A fitted model's guesses for materials that may not exist:

ML-r²SCAN+rVV10 predicts that monolayer HfSe2 on Ru(0001) has an ideal work of separation (unrelaxed) of 1.4 J/m². ML-r²SCAN+rVV10 predicts that a Td-MoTe<sub>2</sub> contact to ML WS<sub>2</sub> has an ideal work of separation (unrelaxed) of 0.3 J/m². ML-r²SCAN+rVV10 predicts that a Bi(01-12) contact to ML MoSe<sub>2</sub> has an ideal work of separation (unrelaxed) of 0.4 J/m². ML-r²SCAN+rVV10 predicts that an As(0001) contact to ML Bi<sub>2</sub>Se<sub>3</sub> has an ideal work of separation (unrelaxed) of 0.3 J/m². ML-r²SCAN+rVV10 predicts that monolayer GaTe on NiAl(110) has an ideal work of separation (unrelaxed) of 0.5 J/m². ML-r²SCAN+rVV10 predicts that a PtTe<sub>2</sub> contact to ML ZrSe<sub>3</sub> has an ideal work of separation (unrelaxed) of 0.4 J/m². ML-r²SCAN+rVV10 predicts that a TiC(100) contact to ML MoSi<sub>2</sub>N<sub>4</sub> has an ideal work of separation (unrelaxed) of 0.4 J/m². ML-r²SCAN+rVV10 gives monolayer WSSe (S side down) on Os(0001) an ideal work of separation (unrelaxed) of 1.4 J/m².